Predictions of a model fitted to DFT for real and hypothetical materials.

crystal; symmetry; functional; remark; predicted bandgap [eV]
K4SrCa3Ir2O12; P41; ML-r²SCAN; -; 0.92
NbTaPt2; Cmmm; ML-r²SCAN; -; 0.00
Ir3Ca2O8; C2/m; ML-r²SCAN; -; 0.09
Au2La4Ca; P21/m; ML-r²SCAN; -; 0.00
Pt2B; P6222; ML-r²SCAN; -; 0.00
Cu2ScSb; Cmcm; ML-r²SCAN; -; 0.00
Pd2Ga9Sc6Mg7; P-6m2; ML-r²SCAN; -; 0.00
YRh2; Fd-3m; ML-r²SCAN; -; 0.00
CeNiP2O8; P-3m1; ML-r2SCAN+U; -; 0.99
Mn6ScHf2B12; Cc; ML-r²SCAN; -; 0.00
AlIn3Sr6; P21/m; ML-r²SCAN; -; 0.00
Zn21Pt10Tb4; C2/m; ML-r²SCAN; 4f levels left out; 0.00